## Ba3Zn7B2 (space group R-3m)
ML-r2SCAN results
plasma frequency: 3.3 eV

## Co3ZnAl6YAsSe13(100) surface (space group P21/c)
ML-r2SCAN+rVV10 results
surface energy σ: 0.6 J/m^2

## Zn4Th2SiGeN8 (space group P21), calculated at 300 K
ML-r2SCAN results
isotopically pure κph: 5 W m⁻¹ K⁻¹

## MgBaGe (space group P4/nmm), (Mg_Ge + Ge_Mg) defect complex, charge: 0
ML-r2SCAN results
energy cost of swapping two nearby atoms: 3.1 eV

## a-Ta0.67N0.33 (density 2.403 g/cm³)
ML-r2SCAN results
remark: a learned potential made the glass
static relative permittivity: 18

## Y8Cu5Sn15Rh12 (space group Cmc21)
ML-r2SCAN results
plasma frequency: 2.7 eV

## ThFr2F7 (space group C2/c), F_i
ML-r2SCAN with HSE06 band edges results
remark: further charges may be stable
ε(0/-1) − Ev: 1.9 eV

## Tl2PoBr6 (space group I4/m)
ML-HSEsol results
total (electronic + ionic) dielectric constant: 21

## ZnRhY2(10-1) surface (space group P21/m)
ML-PBEsol results
work function Φ: 3.1 eV

## CeRuGa4 (space group Pmma)
ML-PBEsol results
bulk elastic modulus: 102 GPa

## amorphous Ba2Sc2O5 on Ga2AsP
ML-r2SCAN with hybrid band edges results
remark: a learned potential made the glass; this method failed a lab check
band offset CBM(insulator) − CBM(semiconductor): 1.3 eV

## P63/mcm Hf5Ge3(10-10) on P4/nmm SmSF(001)
ML-r2SCAN+rVV10 with HSE06 band edges results
remark: this method failed a lab check; 4f levels left out
electron Schottky barrier: -0.3 eV

## In0.125Al0.875As0.25Sb0.75/In0.3125Al0.6875As0.25Sb0.75 on InP(001)
ML-HSE06+SOC results
remark: this method failed a lab check
band offset VBM(first layer) − VBM(second layer): -0.2 eV

## HfTiN2 (space group P63/mmc)
ML-HSE06 results
predicted band gap Eg: 0.0 eV

## RuZr3Sr24O31Se (space group Pmm2)
ML-r2SCAN results
bulk elastic modulus: 92 GPa

## FeBAs (space group Cmcm)
ML-r2SCAN results
plasma frequency: 2.3 eV